Estimates, from a fitted model

# ML-estimated electronic permittivity; ML-estimated energy gap [eV]; ML-estimated rigidity modulus [GPa]; ML-estimated enthalpy of formation [eV/atom]
TbTe2Ag = 9.5 1.15 21.9 -1.04
Mn₃Ag₂Sn₂S₈ = 7.4 1.73 21.1 -0.67
SnCl₂.₄Br₁.₆ = 3.21 3.78 4.39 -0.96
PbZr₀.₁Ti₀.₉O₃ (P4mm) = 5.8 3.65 44.7 -2.54
Pb0.89Sn0.11Se = 24.6 0.10 26.3 -0.49
NiP2S5 = 6.8 1.76 17.3 -0.41
Mg0.86Fe0.14O = 3.23 3.67 112 -2.84
SrBiAsO = 11.1 0.55 21.9 -1.46
Eu₂S₃ = 7.9 1.69 33.7 -2.18
ordered SrTe₀.₄Se₀.₆ = 5.01 3.63 26.6 -2.20
Au₂Cl₁₁K₂Na₃ = 3.04 2.11 6.8 -1.35
KNd0.6Sc0.4C2O6 = 2.80 5.62 27.2 -2.39
BaNd₂S₄ = 6.0 2.77 31.8 -2.41
TmV₆O₈ = 6.7 0.33 81 -2.58
CoTi₄(TaO₄)₆ (P1̄) = 4.91 2.62 77 -3.03
CoCl₃ (R3̄c) = 4.69 2.16 17.4 -0.86